Values estimated by a neural network for known or invented materials (not simulated directly)

In [I4/mmm], dilute Au solute
functional: ML-r²SCAN
solution energy E_sol (elemental solute reference): 0.04 eV

face-centered cubic Pt, dilute-limit Cu incorporation
functional: ML-r²SCAN
solution energy E_sol (elemental solute reference): -0.45 eV

bcc Nb, dilute-limit Rh incorporation
functional: ML-r²SCAN
solution energy E_sol (elemental solute reference): -1.41 eV

β-W, dilute-limit Bi incorporation
functional: ML-r²SCAN
solution energy E_sol (elemental solute reference): 3.85 eV

hexagonal Al [P63/mmc], dilute-limit Sn incorporation
functional: ML-r²SCAN
solution energy E_sol (elemental solute reference): 1.09 eV

Cu [Fm-3m], dilute Ni solute
functional: ML-r²SCAN
solution energy E_sol (elemental solute reference): 0.08 eV

rhombohedral Sb [R-3m], dilute-limit Si incorporation
functional: ML-r²SCAN+rVV10
solution energy E_sol (elemental solute reference): 0.69 eV

hexagonal Zr [P6/mmm], dilute-limit Ga incorporation
functional: ML-r²SCAN
solution energy E_sol (elemental solute reference): -0.85 eV

fcc Pd, dilute-limit Ni incorporation
functional: ML-r²SCAN
solution energy E_sol (elemental solute reference): 0.03 eV

Ag [Fm-3m], dilute Mn solute
functional: ML-r²SCAN
solution energy E_sol (elemental solute reference): 0.21 eV

face-centered cubic Au, dilute-limit Fe incorporation
functional: ML-r²SCAN
solution energy E_sol (elemental solute reference): 0.48 eV